Predictions of a model fitted to DFT for known or invented materials

GaRhCoMn (F$\bar{4}$3m) was studied in ML-r²SCAN, where its G equals 83 GPa.
Within ML-r²SCAN, a-SiO$_{2}$/(La,Tl)O$_{x}$/a-HfO$_{2}$ (La:Tl = 75:25 in the interlayer) (remark: a learned potential made the glass; this method failed a lab check; the HfO2 is largely crystalline) is found to have a ΔV$_{T}$ of -0.79 V.
Within ML-r²SCAN, the (01-12) surface of Ti2AgGe2 (R-3m) is found to have a γ$_{surf}$ of 1.2 J/m^2.
MgHgS2 (P3m1) was studied in ML-r²SCAN+rVV10 (remark: without LO-TO splitting), where its ω$_{max}$(Γ) equals 338 cm^-1.